Rough figures, taken from calculations and perturbed at random

An extra, interstitial O atom in m-HfO2 was studied in approximate HSE06, where its ε(+1/0) referenced to the valence band edge equals 0.83 eV.